Values estimated by a neural network for possibly hypothetical materials (not simulated directly).

With ML-r²SCAN, we obtain for a (10-1)-oriented Li3Zr4F19 surface (space group P-1) (from the bulk band edges) an IP of 10.09 eV.
With ML-r²SCAN, we obtain for a (103)-oriented La3HfSe2 surface (space group Immm) an electron work function of 2.80 eV.
Calculations on IrGe (space group Pnma) with ML-r²SCAN yield a resistivity ρ at 300 K of 36.3 μΩ·cm.
With ML-r2SCAN+rVV10, we obtain for a (122)-oriented GeH2Te surface (space group Amm2) a surface energy σ of 0.21 J/m^2.
Calculations on Ta3Sn(PO4)4 (space group Pm) with ML-r2SCAN+U yield a hole effective mass mp* of 4.0 m0.
With ML-HSE, we obtain for NaSr3Ge5 (space group Fdd2) a predicted VBM–CBM gap of 0.00 eV.
With ML-r²SCAN, we obtain for Li30Ce6Th4O35 (space group I4_1) a hole effective mass mp* of 3.7 m0.
With ML-r²SCAN, we obtain for Hf2CrSi2 (space group P4/mbm) a resistivity ρ at 300 K of 57 μΩ·cm.
Calculations on the interface of HgCdS (Hg fraction 0.5) with GaSb on a (110) InAs substrate with ML-HSE06 with spin–orbit coupling (remark: this method failed a lab check) yield a conduction-band offset (GaSb minus Hg0.5Cd0.5S) of 1.11 eV.
With ML-r2SCAN+rVV10 with HSE06 band edges, we obtain for Pnnm RuP2(010)/P6_3/mmc MoTe2(0001) a valence-band offset (RuP2 minus MoTe2) of -0.51 eV.
With ML-RPBE, we obtain for a (131)-oriented MnFeB3 surface (space group Cmcm) an E_ads(H) from RPBE of -0.35 eV.
Calculations on amorphous Mg14Te82Se4 (at.%) with ML-r2SCAN with HSE06's shift (remark: a learned potential made the glass; this method failed a lab check) yield a predicted Tauc bandgap Eg of 0.71 eV.
Calculations on a (10-14)-oriented Cs2BaSr3Al6Ir4 surface (space group R-3m) with ML-RPBE yield an E_ads(H) from RPBE of -0.44 eV.
With ML-HSE06 with spin–orbit coupling, we obtain for the interface of AlAsSb (Sb fraction 0.25) with InAlAs (In fraction 0.75) on a (001) InP substrate (remark: this method failed a lab check) a conduction-band offset (In0.75Al0.25As minus AlAs0.75Sb0.25) of -0.54 eV.
With ML-r²SCAN, we obtain for CsNaBiTaO5 (space group P4/nmm) (remark: without LO-TO splitting) an ω_max(Γ) of 819 cm-1.
With ML-DD-RSH-CAM with spin-orbit coupling, we obtain for Rb2AgTaSe4 (space group Fddd) a predicted VBM–CBM gap of 3.82 eV.